At the ML-r2SCAN+rVV10 level, a LiTl(110)/BeTe(110) junction (remark: this method failed a lab check) shows a work of separation of 0.71 J/m².
According to ML-DFT-r2SCAN, tetragonal CeIr2Ni2 (space group P4/nmm) has an estimated band gap of 0.00 eV.
According to ML-r2SCAN+rVV10, amorphous Ge18S53Te29 (remark: a learned potential made the glass) has a formation energy of -0.10 eV/atom.
At the ML-DFT-r2SCAN level, amorphous Se92Y8 oxynitride with 37% N (remark: a learned potential made the glass) shows a formation energy of -1.13 eV/atom.
According to an ML model of a learned potential, amorphous Si58Y28Al14 oxide has a density of 3.15 g/cm³.
At the ML-r2SCAN+rVV10 level, the (2-1-13) trigonal Mg6SSe5 surface (space group P31m) shows a surface energy of 0.66 J/m2.
At the ML-r2SCAN+rVV10 with HSE06 band edges level, 1L-ZrSe3/ZrTe2 (remark: this method failed a lab check) shows an electron barrier of 0.45 eV.
At the ML-r2SCAN+U level, the (100) orthorhombic As4Bi3MnO16Y3 surface (space group Pnma) shows a surface energy of 0.60 J/m2.